ML estimates for materials that may not exist (not first-principles results):

crystal & space group & theory & remark & result \\
\hline
Si0.125Ge0.875/Si0.4375Ge0.5Sn0.0625 on Si(001) & - & ML-HSE06+SOC & this method failed a lab check & electron barrier from Si0.125Ge0.875 into Si0.4375Ge0.5Sn0.0625 -0.17 eV \\
Fm-3m CdF2(110) on P3121 Se(10-10) & - & ML-r2SCAN+rVV10 with HSE06 band edges & - & hole barrier from CdF2 into Se -3.22 eV \\
Rb2HgSn & Cmcm, no. 63 & ML-HSE06 & - & estimated energy gap 0.51 eV \\
ZnSeO4 & Cmcm & ML-HSE06 & - & ε∞ 3.17 \\
K2Rb3Al5Se4S6 & P21/c & ML-r2SCAN+rVV10 & - & me* 0.38 m0 \\
RhSn2/diamond (110) & - & ML-r2SCAN with HSE06 band edges & this method failed a lab check & ΦBn 4.16 eV \\
Ti3Zr/amorphous HfO2 & - & ML-r2SCAN & a learned potential made the glass; this method failed a lab check & Φm,eff 3.55 eV \\
C11H15N5S & P-1 & ML-HSE06 & - & ε∞ 2.93 \\